ML estimates for materials that may not exist (not simulated directly)

Within ML-HSE06+SOC, Ge/InAs0.6875P0.3125 on InP(001) (remark: this method failed a lab check) is found to have an electron barrier from the first layer into the second of -0.1 eV. AlAs0.75P0.25/Al0.25Ga0.75As0.5P0.5 on In0.3125Ga0.6875As0.9375P0.0625(001) was studied in ML-HSE06+SOC (remark: this method failed a lab check), where its electron barrier from the first layer into the second equals 0.2 eV. Ge₀.₈₇₅Sn₀.₁₂₅/Si₀.₂₁₈₇₅Ge₀.₆₈₇₅Sn₀.₀₉₃₇₅, (001) orientation, at the in-plane lattice constant of InP was studied in ML-HSE06+SOC (remark: this method failed a lab check), where its electron barrier from the first layer into the second equals 0.2 eV. Within ML-HSE06+SOC, In0.875Ga0.125As0.3125P0.6875/Al0.6875Ga0.3125As on Ge(110) (remark: this method failed a lab check) is found to have an electron barrier from the first layer into the second of 0.5 eV. Within ML-HSE06+SOC, In₀.₈₇₅Al₀.₁₂₅Sb/InSb, (001) orientation, at the in-plane lattice constant of In₀.₈₇₅Al₀.₁₂₅Sb (remark: this method failed a lab check) is found to have an electron barrier from the first layer into the second of -0.1 eV. Within ML-HSE06+SOC, In₀.₃₁₂₅Al₀.₂₅Ga₀.₄₃₇₅As/InP₀.₉₃₇₅Sb₀.₀₆₂₅, (001) orientation, at the in-plane lattice constant of GaAs₀.₅Sb₀.₅ (remark: this method failed a lab check) is found to have an electron barrier from the first layer into the second of -0.1 eV. In₀.₁₈₇₅Al₀.₈₁₂₅As/MgS, (001) orientation, at the in-plane lattice constant of GaAs₀.₃₇₅Sb₀.₆₂₅ was studied in ML-HSE06+SOC (remark: this method failed a lab check), where its electron barrier from the first layer into the second equals 0.3 eV. GaAs₀.₃₁₂₅P₀.₆₈₇₅/Al₀.₂₅Ga₀.₇₅As₀.₅₆₂₅Sb₀.₄₃₇₅, (001) orientation, at the in-plane lattice constant of GaAs was studied in ML-HSE06+SOC (remark: this method failed a lab check), where its electron barrier from the first layer into the second equals 0.1 eV. Within ML-HSE06+SOC, In₀.₅Al₀.₁₈₇₅Ga₀.₃₁₂₅As/Si₀.₅Ge₀.₅, (110) orientation, at the in-plane lattice constant of In₀.₈₇₅Al₀.₁₂₅P (remark: this method failed a lab check) is found to have an electron barrier from the first layer into the second of -0.1 eV. AlAs/Al₀.₆₂₅Ga₀.₃₇₅As₀.₁₂₅Sb₀.₈₇₅, (110) orientation, at the in-plane lattice constant of GaAs was studied in ML-HSE06+SOC (remark: this method failed a lab check), where its electron barrier from the first layer into the second equals -0.1 eV. Al₀.₀₆₂₅Ga₀.₉₃₇₅As₀.₃₇₅P₀.₆₂₅/In₀.₃₇₅Ga₀.₆₂₅P, (001) orientation, at the in-plane lattice constant of GaAs was studied in ML-HSE06+SOC (remark: this method failed a lab check), where its electron barrier from the first layer into the second equals 0.0 eV. In₀.₈₇₅Ga₀.₁₂₅As/In₀.₃₇₅Al₀.₆₂₅As₀.₅₆₂₅P₀.₄₃₇₅, (110) orientation, at the in-plane lattice constant of ZnS₀.₃₇₅Te₀.₆₂₅ was studied in ML-HSE06+SOC (remark: this method failed a lab check), where its electron barrier from the first layer into the second equals 0.9 eV.